Machine-learning estimates, not calculations

Formula & Theory & Remark & Result \\
\hline
germanium monosulfide (100) on a CaZnF$_{4}$(112) substrate & ML-estimated r²SCAN+rVV10 & - & work of separation per unit area 0.3 J m⁻² \\
platinum(110) on a Ti$_{3}$Se$_{4}$(10$\bar{1}$0) substrate & ML-estimated r²SCAN+rVV10 & - & work of separation per unit area 2.8 J m⁻² \\
MnGa(001) on a magnesium silicon arsenide (001) substrate & ML-estimated r²SCAN+rVV10 & this method failed a lab check: work of separation & work of separation per unit area 2.5 J m⁻² \\
cerium(111) on a platinum silicide (210) substrate & ML-estimated r²SCAN+rVV10 & this method has passed no lab check, and failed one on pairs that react & interface separation energy 3.1 J m⁻² \\
hafnium ditelluride (0001) on a CaAg(010) substrate & ML-estimated r²SCAN+rVV10 & - & work of separation per unit area 1 J m⁻² \\
strontium oxide (100) on a titanium trisulfide (001) substrate & ML-estimated r²SCAN+rVV10 & - & work of separation per unit area 0.5 J m⁻² \\
Fm-3m YN(100) on R-3m BaTiF6(11-20) & ML-estimated r²SCAN+rVV10 & - & work of separation per unit area 0.7 J m⁻² \\
Ag(001) on B-ended Mo2B(001) (CuAl2 structure) & ML-estimated r²SCAN+rVV10 & this method has passed no lab check, and failed one on pairs that react & interface separation energy 2.5 J m⁻² \\